Predictions of a model fitted to DFT (not simulated directly)

ML-HSE06 hybrid DFT run on ThSi7O16 (C2) finished: predicted energy gap = 7.04 eV
ML-r²SCAN, quasi-harmonic to first order run on intermetallic Ba3Mg2Zn3 (Cmcm) finished: mean linear thermal expansion coefficient at room temperature from r2SCAN = 21.4 10⁻⁶/K
ML-r²SCAN with hybrid band edges run on Sc0.5Ge0.5O1.07N0.46 deposited on Ge (remark: a learned potential made the glass; this method failed a lab check) finished: electron injection barrier = 1.81 eV
ML-r2SCAN meta-GGA run on BaNiO4 (Cm), (010) surface, from the bulk band edges finished: E_vac − E_VBM = 4.96 eV
ML-r²SCAN+rVV10 run on magnesium cadmium telluride MgCdTe2 (Pna2_1) finished: bulk modulus = 39.9 GPa
ML-HSE06 hybrid DFT run on HfGeO4 (Cmmm), (010) surface, from the bulk band edges finished: E_vac − E_VBM = 8.81 eV
ML-r²SCAN+rVV10 run on a-La0.39Nb0.34P0.27O2.11 (remark: a learned potential made the glass) finished: per-atom formation energy = -3.17 eV per atom
ML-r²SCAN with hybrid band edges run on Al0.9Dy0.1O1.5 deposited on 4H-SiC (remark: a learned potential made the glass; this method failed a lab check; 4f levels left out) finished: electron injection barrier = 0.95 eV
ML-r2SCAN meta-GGA run on BaSrAsH4F13 (Pm) finished: CBM effective mass = 2.25 m_e
ML-r²SCAN with HSE06 band edges run on RhSn2/AlN(0001) Schottky junction (remark: this method failed a lab check) finished: electron injection barrier = 2.37 eV
an ML model of a dielectric-dependent hybrid+SOC run on PbTiO3/LaYO3 on BaSnO3(001) (remark: this method failed a lab check) finished: conduction-band edge of the second layer above that of the first layer = 3.47 eV
ML-r2SCAN meta-GGA run on BiTa7O19 (P-6c2) finished: hole mass = 4.9 m_e